# Learned estimates of DFT results for materials that may not exist (not simulated directly)

We ran ML-r2SCAN+rVV10 on Se10H15N5Si4 [P21] and found that its hole mass is 4 m_e. We ran ML-r2SCAN+rVV10 with HSE06 band edges on monolayer Sb2Te3 on Pb(111) (remark: this method failed a lab check) and found that its electron barrier is -0.3 eV.